These calculated values have been blurred a little, so none is exact.

Based on approximate r²SCAN+rVV10, the ideal work of separation for the α-Pa(110)/hexagonal CdS(0001)A interface (remark: this method failed a lab check: work of separation) is estimated at about 1.60 J m⁻².
For reference, the approximate r²SCAN+rVV10 ideal work of separation for W(110)/TiAl-terminated Ti₃AlC(001) is about 4.60 J m⁻².
Method: approximate r²SCAN+rVV10; property: ideal work of separation; structure: the cubic ScSe(100)/fcc Au(100) interface; value: 1.78 J m⁻².
Going by approximate r²SCAN+rVV10, the ideal work of separation for the thortveitite-type In₂Si₂O₇(110)/orthorhombic Sr₃P₄(100) interface should be about 1.17 J m⁻².
The approximate r²SCAN+rVV10 result for the ideal work of separation of the orthorhombic Ta₃S₂(010)/hexagonal Ti(0001) interface is about 2.76 J m⁻².
For the ideal work of separation for the orthorhombic LaCrO₃(110)/tetragonal La₂Pd₂O₅(110) interface, the approximate r²SCAN+rVV10 value is about 1.64 J m⁻².
Approximate r²SCAN+rVV10 | Fm-3m Ir2P(100) on P-6m2 NbN(10-10) | ideal work of separation | about 3.13 J m⁻²
Density functional theory with approximate r²SCAN+rVV10 puts the ideal work of separation for the rhombohedral Al₂O₃(0001)/cubic CdS(111)A interface at 0.92 J m⁻².
We consider the B20 PdGa(100)/cubic Sc₃InN(100) interface, for which the approximate r²SCAN+rVV10 ideal work of separation is about 2.98 J m⁻².
The approximate r²SCAN+rVV10 value of the ideal work of separation for the body-centered tetragonal In(001)/tetragonal HgCdTe₂(001) [zincblende (100)] interface (remark: this method failed a lab check: work of separation) is 1.0 J m⁻².
Modelling AgMg(110)/Al-terminated Ti₂AlC(0001) with approximate r²SCAN+rVV10, one finds that the ideal work of separation is about 2.6 J m⁻².
For the hexagonal MgTe(112̄0)/monoclinic AlNbO₄(201̄) interface, approximate r²SCAN+rVV10 gives the ideal work of separation as 0.4 J m⁻².
Our approximate r²SCAN+rVV10 estimate of the ideal work of separation for the orthorhombic ScSi(111)/cubic ZnSe₂(110) interface (remark: this method failed a lab check: work of separation) is about 2.47 J m⁻².
